# Surrogate-model predictions for possibly hypothetical materials

ML-r²SCAN+rVV10 gives KLa3CCl6 [C2/m] an effective mass of electrons of 2.14 m_e.

ML-DFT (r2SCAN) gives LiCrHfS4 [P2/m] an effective mass of electrons of 0.68 m_e.

ML-r²SCAN+rVV10 gives Ag20Br5Cl9F6 [I-42m] an effective mass of electrons of 0.35 m_e.

ML-DFT (r2SCAN) gives Rb3BaSc3Mo6O32 [P-3m1] an effective mass of electrons of 13.2 m_e.

ML-r²SCAN+rVV10 gives Sr8Sb5Cl [P422] an effective mass of electrons of 0.55 m_e.

ML-DFT (r2SCAN) gives BaCa7F16 [Pc] an effective mass of electrons of 0.64 m_e.

ML-r²SCAN+rVV10 gives C8H2ZnCl2O4 [P21/c] an effective mass of electrons of 7.0 m_e.

ML-r²SCAN+rVV10 gives C5H7ClNBe4PZn [P21/c] an effective mass of electrons of 2.40 m_e.